Formula & Method & Remark & Result \\
\hline
glassy Ge$_{12}$Te$_{32}$Se$_{56}$ & ML-r2SCAN with HSE06's shift & a learned potential made the glass; this method failed a lab check & predicted Tauc gap 1.04 eV \\
Mo$_{2}$N/Ga$_{2}$AsSb (001) stack & ML-r2SCAN with HSE06 band edges & this method failed a lab check & electron barrier 0.10 eV \\